Machine-learning estimates, not calculations

crystal  functional  remark  work of separation [J/m²]
P63/mmc Mg(0001) on Fd-3m HfW2(100)  ML-estimated r2SCAN+rVV10  -  3.01
V<sub>3</sub>Sb (110) [Pm-3n] on top of RbDyO<sub>2</sub> (10-14) [R-3m]  ML-estimated r2SCAN+rVV10  this method failed a lab check: work of separation  1.97